Estimates, from a fitted model

# ML-estimated ε_0; ML-estimated high-frequency dielectric constant; ML-estimated thermal conductivity [W/(m K)]; ML-estimated bulk modulus [GPa]; ML-estimated enthalpy of formation [eV/at.]
K$_2$O$_3$Pd = 8, 4.32, 3.2, 54, -1.17
SrPO2N0.98Cl0.02 = 10, 3.08, 2.4, 78, -2.48
CrLa$_2$O$_9$Sr$_3$ = 20, 4.14, 1.7, 99, -3.09
Ag$_3$CsTe$_2$ = 13, 8.1, 0.24, 28.0, -0.47
PbTi$_{0.09}$Hf$_{0.91}$O$_3$ = 110, 5.5, 1.7, 118, -2.72
CaK$_2$O$_{12}$V$_4$ = 9, 3.24, 1.8, 41.3, -2.55
Rb$_{0.7}$Na$_{1.3}$SnF$_6$ (P4$_2$/mnm, tetragonal) = 5.3, 1.84, 2.2, 27.4, -2.94
BrHK$_2$S = 5.9, 2.67, 1.2, 14.7, -1.29
SmSbO₃ = 16, 4.57, 1.9, 77, -2.69
K$_2$Nb$_4$Nd$_5$O$_{21}$Ta = 33, 4.37, 1.0, 118, -3.29
Br$_{11}$Ti$_5$ = 6.2, 4.12, 2.4, 16.6, -1.43
Ba$_3$CuIrO$_6$ = 15, 5.6, 1.6, 99, -2.12
B$_3$Ca$_4$FeO$_{10}$ (Cm, monoclinic) = 11, 3.21, 3.4, 109, -2.95
rubidium perbromate = 5.6, 2.49, 1.5, 17.0, -0.50
Sr5Ta2.61Nb1.39O15 = 34, 4.18, 1.5, 127, -3.29
Ba$_2$NbS$_6$Sm = 40, 7.4, 0.77, 65, -1.97